Machine-learning estimates, not calculations

Mobile interstitial Ag in the +2 charge state in Si (diamond-cubic) was studied in ML-predicted r2SCAN, where its migration barrier equals 0.49 eV. Within ML-HSE06, the F-on-C substitution with the C_i defect as its nearest neighbour in 4H-SiC (P63mc) (remark: shallow levels aren't counted) is found to have a position of the 0/-1 level above the VBM of 2.63 eV. Ba on Hf's site next to C on O's site in polar orthorhombic HfO2 was studied in ML-estimated HSE06 (remark: shallow levels aren't counted), where its +4/+2 level below the conduction band minimum equals 3.18 eV. In on Zr's site next to interstitial C in monoclinic ZrO2 was studied in surrogate HSE06, where its association energy for In_Zr(-1) + C_i(0) → In_Zr–C_i(-1) equals 0.35 eV. Sc replacing a La atom beside N replacing an O atom in rhombohedral LaAlO3 was studied in ML-predicted HSE06 (remark: shallow levels aren't counted), where its depth of the +5/+4 level below the CBM equals 5.18 eV. Within ML-estimated HSE06, W on Al's site next to interstitial Al in theta-Al2O3 (C2/m) is found to have a binding energy (Fermi level at the conduction band's bottom) of 3.27 eV. Within ML-HSE06, the Te_Ge-Na_i complex in diamond-cubic Ge (Fd-3m) is found to have a neutral-state association energy of 0.13 eV. Within ML-HSE06, substitutional Y on the Al site and one Zn atom in place of a host Al atom on neighbouring sites in wurtzite AlN (remark: shallow levels aren't counted) is found to have a E(0/-1) − E_VBM of 1.02 eV. Within ML-predicted HSE06, the Al_Zr-W_Hf pair in Hf0.5Zr0.5O2 in hafnia's polar orthorhombic form, with Hf and Zr in alternate (001) planes (remark: shallow levels aren't counted) is found to have a transition level for 0/-1 relative to the VBM of 3.74 eV. Te migration by the vacancy mechanism in HfSiO4 (I41/amd) (zircon-type, on O's site, paired with a vacancy of O, charge +2) was studied in ML-HSE06, where its migration energy equals 3.53 eV. Within ML-predicted HSE06, a Hf_Ga substitution paired with interstitial hydrogen in zinc-blende GaAs (F-43m) is found to have a neutral-state association energy of 1.74 eV. Within ML-HSE06, the nearest-neighbour pair of an interstitial K atom and interstitial Ga in β-Ga2O3 (remark: shallow levels aren't counted) is found to have a ε(+4/+2) above the valence band maximum of 3.21 eV.